Ga(010) on a TiO2-terminated BaTiO3(001) (cubic perovskite structure) substrate / ML-r2SCAN+rVV10 (remark: this method failed a lab check) / work of adhesion (at most twice the metal's surface energy): 1.0 J/m²
CuPd(110) on a Si2N2O(110) (sinoite structure) substrate / ML-r2SCAN+rVV10 (remark: this method failed a lab check) / work of adhesion (at most twice the metal's surface energy): 1.9 J/m²
CoAl(110) on a VN(110) (rock salt structure) substrate / ML-r2SCAN+rVV10 (remark: this method failed a lab check) / work of adhesion (at most twice the metal's surface energy): 3.4 J/m²
Mg(0001) on a TiO2(110) (rutile structure) substrate / ML-r2SCAN+rVV10 (remark: this method failed a lab check) / work of adhesion (at most twice the metal's surface energy): 1.4 J/m²
Pt(111) on a B-terminated ZrB2(0001) (aluminium diboride structure) substrate / ML-r2SCAN+rVV10 (remark: this method failed a lab check) / work of adhesion (at most twice the metal's surface energy): 4.2 J/m²
Sn(100) on a PdCoO2(01−12) (delafossite structure) substrate / ML-r2SCAN+rVV10 (remark: this method failed a lab check) / work of adhesion (at most twice the metal's surface energy): 1.2 J/m²
Ta(110) on a MgB-terminated MgB2(10−14) (aluminium diboride structure) substrate / ML-r2SCAN+rVV10 (remark: this method failed a lab check) / work of adhesion (at most twice the metal's surface energy): 3.4 J/m²
Bi(0001) on a Si3N4(10−10) (β-silicon nitride structure) substrate / ML-r2SCAN+rVV10 (remark: this method failed a lab check) / work of adhesion (at most twice the metal's surface energy): 0.6 J/m²
Sc(0001) on BeO(10−10) (wurtzite structure) / ML-r2SCAN+rVV10 (remark: this method failed a lab check) / work of adhesion (at most twice the metal's surface energy): 1.2 J/m²
RuAl(110) on Sr2TiO4(001) (K2NiF4 structure) / ML-r2SCAN+rVV10 (remark: this method failed a lab check) / work of adhesion (at most twice the metal's surface energy): 1.1 J/m²
V(110) on LaB6(111) (calcium hexaboride structure) / ML-r2SCAN+rVV10 (remark: this method failed a lab check) / work of adhesion (at most twice the metal's surface energy): 3.5 J/m²
Sr(111) on a VN(001) (rock salt structure) substrate / ML-r2SCAN+rVV10 (remark: this method failed a lab check) / work of adhesion (at most twice the metal's surface energy): 0.9 J/m²
Al3Sc(111) on a MoC(10−10) (tungsten carbide structure) substrate / ML-r2SCAN+rVV10 (remark: this method failed a lab check) / work of adhesion (at most twice the metal's surface energy): 3.0 J/m²
Be(0001) on a MoC(10−11) (tungsten carbide structure) substrate / ML-r2SCAN+rVV10 (remark: this method failed a lab check) / work of adhesion (at most twice the metal's surface energy): 3.2 J/m²
Sn(100) on a LaOBr(001) (matlockite structure) substrate / ML-r2SCAN+rVV10 (remark: this method failed a lab check) / work of adhesion (at most twice the metal's surface energy): 0.25 J/m²
Li(110) on a CaWO4(001) (scheelite structure) substrate / ML-r2SCAN+rVV10 (remark: this method failed a lab check) / work of adhesion (at most twice the metal's surface energy): 0.8 J/m²
Pt(001) on a LaInO3(010) (orthorhombic perovskite structure) substrate / ML-r2SCAN+rVV10 (remark: this method failed a lab check) / work of adhesion (at most twice the metal's surface energy): 2.2 J/m²
AgMg(110) on a Li2O(111) (antifluorite structure) substrate / ML-r2SCAN+rVV10 (remark: this method failed a lab check) / work of adhesion (at most twice the metal's surface energy): 0.48 J/m²
Tl(0001) on a ZnO(11−20) (wurtzite structure) substrate / ML-r2SCAN+rVV10 (remark: this method failed a lab check) / work of adhesion (at most twice the metal's surface energy): 0.8 J/m²
Li(110) on Al-ended Ta2AlC(0001) (211 MAX structure) / ML-r2SCAN+rVV10 (remark: this method failed a lab check) / work of adhesion (at most twice the metal's surface energy): 1.1 J/m²
Rh(111) on a CaTiO3(100) (orthorhombic perovskite structure) substrate / ML-r2SCAN+rVV10 (remark: this method failed a lab check) / work of adhesion (at most twice the metal's surface energy): 1.2 J/m²
Pd(001) on a V2C(110) (ζ-Fe2N structure) substrate / ML-r2SCAN+rVV10 (remark: this method failed a lab check) / work of adhesion (at most twice the metal's surface energy): 4.2 J/m²
AgMg(110) on a Ta-terminated TaN(0001) (ε-TaN structure) substrate / ML-r2SCAN+rVV10 (remark: this method failed a lab check) / work of adhesion (at most twice the metal's surface energy): 2.1 J/m²
Ba(110) on a TiSi2(010) (C54 structure) substrate / ML-r2SCAN+rVV10 (remark: this method failed a lab check) / work of adhesion (at most twice the metal's surface energy): 0.8 J/m²